compound & space group & theory & remark & result \\
\hline
bilayer VCl3 & - & ML-r²SCAN+rVV10 & this method failed a lab check & separation energy per unit area 0.199 J/m2 \\
Rh3Sn2Fe(0001) slab & P-62m & ML-r²SCAN & - & E_vac − EF 4.43 eV \\
NaYP2S6 & P-31c & ML-r²SCAN+rVV10 & - & bulk modulus B 22.4 GPa \\
2L-LuI(OH)2 (SG 62) & - & ML-r²SCAN+rVV10 & this method failed a lab check & separation energy per unit area 0.650 J/m2 \\
C11H20Cl2O2 & Pc & ML-r²SCAN+rVV10 & - & conduction-band effective mass 5.5 m_0 \\
La0.5Bi0.5ScO3/BaSnO3 on Sr0.5Pb0.5TiO3(001) & - & an ML model of a dielectric-dependent hybrid+SOC & this method failed a lab check & conduction band discontinuity ΔEc (positive if higher in the second layer) -1.76 eV \\
ScSbTe2(01-18) slab & R3m & ML-r²SCAN+rVV10 & - & E_surf 0.42 J/m2 \\
amorphous germanium yttrium oxide (Y/(Ge+Y) = 0.04) & - & ML-r²SCAN & a learned potential made the glass & per-atom formation energy -2.15 eV atom⁻¹ \\
cadmium orthovanadate & P2_1/c & ML-r²SCAN & - & E_form -2.05 eV atom⁻¹ \\
ordered SiSe1.5S0.5 & Cm & ML-r²SCAN and r²SCAN+rVV10 & - & low-frequency dielectric constant 5.61 \\
a-AlTiTaZrOx (Al:Ti:Ta:Zr = 66:15:10:9) & - & ML-r²SCAN with HSE06's shift & a learned potential made the glass; this method failed a lab check & estimated Eg (Tauc) 4.42 eV \\
Pd(001)/SnO2-terminated cubic perovskite-type BaSnO3(001) interface & - & ML-r²SCAN+rVV10 with HSE06 band edges & - & n-SBH 0.58 eV \\